Estimates for ideal, clean interfaces

Formula & Theory & Remark & Work of separation [J/m^2] \\
\hline
cubic SrHg (110)/hexagonal Ti (10$\bar{1}$0) interface & ML-r2SCAN+rVV10 & - & 2.05 \\
I4/mcm Nb5Si3(110) on Pm-3m CsPbF3(100) & ML-r2SCAN+rVV10 & this method failed a lab check: work of separation & 1.7 \\
cubic Cr (110)/orthorhombic Sr$_{2}$SnS$_{4}$ (010) interface & ML-r2SCAN+rVV10 & this method failed a lab check: work of separation & 1.8 \\
hexagonal Zr (10$\bar{1}$1)/trigonal Sb$_{2}$Te (0001) interface & ML-r2SCAN+rVV10 & - & 2.46 \\
tetragonal Zr$_{2}$Si (001)/tetragonal Pa (110) interface & ML-r2SCAN+rVV10 & - & 3.35 \\
P63/mmc PtSn(10-10) on P63/mmc Be(10-11) & ML-r2SCAN+rVV10 & - & 1.96 \\
tetragonal NbAs (001)/cubic ZrB$_{12}$ (100) interface & ML-r2SCAN+rVV10 & - & 4.72 \\
CuPd (110)/NiSi$_{2}$ (111) interface & ML-r2SCAN+rVV10 & this method has passed no lab check, and failed one on pairs that react & 3.5 \\
hexagonal Ti$_{2}$AlC (0001)/cubic NbIr$_{3}$ (111) interface & ML-r2SCAN+rVV10 & - & 5.43 \\
Pt$_{3}$Sn (111)/CaSnO$_{3}$ (001) interface & ML-r2SCAN+rVV10 & this method failed a lab check: a work of adhesion's change between two substrates & 1.38 \\
hexagonal HfB$_{2}$ (0001)/tetragonal VNi$_{3}$ (112) interface & ML-r2SCAN+rVV10 & - & 5.33 \\
orthorhombic TlF (001)/orthorhombic BaSiO$_{3}$ (001) interface & ML-r2SCAN+rVV10 & - & 0.5 \\